Predictions of a model fitted to DFT for possibly hypothetical materials (not first-principles results)

Within ML-r2SCAN with HSE06 band edges, germanium (110) covered by ErAu2 (remark: this method failed a lab check; 4f levels left out) is found to have a barrier height Φ_Bn of 0.50 eV.
the (10-11) hexagonal TiCr2Si6 surface [P6_222] was studied in ML-RPBE, where its E_ads(N) from RPBE equals -0.75 eV.
Within ML-r2SCAN+rVV10, rhenium (0001) in contact with tantalum monoboride (111) (remark: this method failed a lab check) is found to have a separation work of 5.31 J/m2.
Y8GeTe3S3 [R-3m] was studied in ML-HSE06, where its estimated band-gap energy equals 0.00 eV.
Within ML-r2SCAN with HSE06 band edges, zinc oxide (000-1) covered by diiridium phosphide (remark: this method failed a lab check) is found to have a barrier height Φ_Bn of 0.26 eV.
amorphous Ga60As27S13 (at.%) was studied in ML-r2SCAN+D3 (remark: a learned potential made the glass), where its formation energy E_f equals -0.38 eV per atom.
Cr in Ir at 500 K was studied in ML-r2SCAN, where its grain boundary segregation free energy equals -0.12 eV.
Within ML-r2SCAN+U, a neutral vacancy on the lanthanum sublattice (VLa) in orthorhombic La3TaO7 [Pnma] (La-rich chemical potentials) is found to have an E_form of 12.41 eV.
Ce(111) on VC(001) (rock salt structure) was studied in ML-r2SCAN+rVV10 (remark: this method failed a lab check), where its separation work equals 2.90 J/m2.
the (011) orthorhombic FrMnVF6 surface [Imma] was studied in ML-r2SCAN+U+rVV10, where its ionization potential (IP) equals 4.15 eV.
Within ML-r2SCAN+rVV10, amorphous Si0.95Y0.05O1.01N0.64 (remark: a learned potential made the glass) is found to have an E of 134 GPa.
Within ML-r2SCAN, a neutral O vacancy in Pb2Fe2O5 [Pbcn] (O-rich) is found to have an E_form of 3.49 eV.